crystal & symmetry & case & functional & remark & result \\
\hline
amorphous SrSiTiO$_{x}$N$_{y}$ (Sr:Si:Ti = 58:36:6, O:N = 70:30) & - & - & an ML model of a learned potential & - & mass per unit volume 3.93 g/cm³ \\
ScTiTaO6 & P-31c & - & ML-DFT-r2SCAN & - & electron effective mass 3.0 m_e \\
Mg$_{2}$Li$_{2}$O$_{3}$(201) surface & C2/m & - & ML-DFT-r2SCAN & - & ionization energy 4.41 eV \\
amorphous Si88La10Sr2 oxynitride with 19% N & - & - & ML-DFT-r2SCAN & a learned potential made the glass & predicted bandgap energy with band tails included 3.56 eV \\
MgB2O3F2 & P21 & - & ML-DFT-r2SCAN & - & electron effective mass 0.59 m_e \\
Ni7AsPdO11 & P-1 & Ni vacancy & ML-DFT-HSE06 & further charges may be stable & acceptor level (-1/0) above E$_{v}$ 0.51 eV \\
PbMn$_{3}$Si$_{4}$O$_{12}$ & R32 & - & ML-r²SCAN+U & - & electron effective mass 1.15 m_e \\
CoZr$_{2}$C$_{3}$ & I4/mmm & - & ML-DFT-r2SCAN & - & intrinsic resistivity at 300 K 34.2 μΩ·cm \\
SrCu6Zn6 & Immm & neutral Cu vacancy, Cu-rich & ML-DFT-r2SCAN & - & formation enthalpy 0.79 eV \\
Mo$_{2}$TlKO$_{8}$ & P$\bar{3}$m1 & - & ML-DFT-r2SCAN & - & ε$_{∞}$ 3.07 \\
CaAu3InAl & C2/c & (010) surface & ML-DFT-r2SCAN & - & meta-GGA (r2SCAN) adsorption energy for *H -0.18 eV \\
CoLi$_{2}$Cs$_{2}$Se$_{4}$ & Pmn2$_{1}$ & - & ML-r²SCAN+U & - & ΔE$_{f}$ -1.05 eV/atom \\
amorphous B68In32 oxide & - & - & ML-r²SCAN+rVV10 & a learned potential made the glass & density (d) 3.93 g/cm³ \\
Ca2Fe24Ni3 & P-3m1 & (0001) surface & ML-DFT-r2SCAN & - & surface energy 1.43 J m⁻² \\
InY$_{3}$S$_{6}$(010) surface & P2$_{1}$2$_{1}$2 & from the bulk band edges & ML-DFT-r2SCAN & - & ionization energy 6.57 eV \\
CuPd(110) on top of B-terminated scandium diboride (0001) & - & - & ML-r²SCAN+rVV10 & this method failed a lab check & work of separation (WoS) 4.43 J m⁻² \\
β-In0.5Ga1.5O3/β-Al0.25Ga1.75O3 on β-Ga2O3(−201) & - & - & an ML model of a dielectric-dependent hybrid + spin-orbit coupling & this method failed a lab check & VBO (β-In$_{0.5}$Ga$_{1.5}$O$_{3}$ relative to β-Al$_{0.25}$Ga$_{1.75}$O$_{3}$) 0.33 eV \\
osmium(0001) on top of strontium fluoride (111) & - & - & ML-r²SCAN+rVV10 & this method failed a lab check & work of separation (WoS) 0.55 J m⁻² \\
Bi$_{2}$PtCa & P4/nmm & - & ML-r²SCAN+rVV10 & - & bulk elastic modulus 60 GPa \\
Ti(0001) on La2O3(0001) (A-type sesquioxide structure) & - & - & ML-r²SCAN+rVV10 with HSE06 band edges & - & Schottky barrier to the conduction band 0.88 eV \\
orthorhombic ruthenium diantimonide (101) deposited on monoclinic Ba$_{3}$As$_{14}$(010) & - & - & ML-r²SCAN+rVV10 & this method failed a lab check & work of interfacial separation 1.01 J m⁻² \\
Ca5ThCd3H8Cl12 & Cmc21 & - & ML-DFT-r2SCAN & - & direction-averaged phonon thermal conductivity of the isotopically pure crystal at 300 K from the Boltzmann transport equation with r2SCAN 0.93 W/m·K \\
Gd$_{3}$CuSbAu & P3m1 & - & ML-r²SCAN+rVV10 & - & intraband plasma frequency 2.32 eV \\
ruthenium(0001) on top of corundum-structured gallium oxide (0001) & - & - & ML-r²SCAN+rVV10 with HSE06 band edges & - & Schottky barrier to the conduction band 1.79 eV \\
Mg$_{3}$Y$_{2}$P$_{4}$ & P$\bar{6}$m2 & - & ML-r²SCAN+rVV10 & - & direction-averaged phonon thermal conductivity of the isotopically pure crystal at 300 K from the Boltzmann transport equation with r2SCAN 5.3 W/m·K \\
rhodium sesquioxide(II) & - & vanadium substituting for Rh & ML-r²SCAN with HSE06 band edges & further charges may be stable & donor level (0/+1) above E$_{v}$ 1.17 eV \\
InBSe3 & Cc & - & ML-r²SCAN+rVV10 & - & electron effective mass 0.35 m_e \\
Sn$_{8}$Zr$_{14}$GeS$_{44}$ & P$\bar{1}$ & - & ML-r²SCAN+rVV10 & without LO-TO splitting & top zone-centre optical mode 375 cm-1 \\
NdLiP$_{4}$N$_{8}$ & Pnma & - & ML-TASK & 4f levels left out & predicted energy band gap 4.63 eV \\
monoclinic magnesium metavanadate (201)/orthorhombic YCuS$_{2}$(100) stack & - & - & ML-r²SCAN+rVV10 with HSE06 band edges & - & VBO (MgV$_{2}$O$_{6}$ relative to YCuS$_{2}$) -2.93 eV \\
Mo$_{3}$Se$_{4}$ & Cmcm & - & ML-DFT-r2SCAN & - & elastic shear modulus 32.1 GPa \\
Sc$_{3}$Hf$_{11}$Y$_{6}$N$_{20}$ & P$\bar{1}$ & - & ML-DFT-r2SCAN & - & elastic shear modulus 169 GPa \\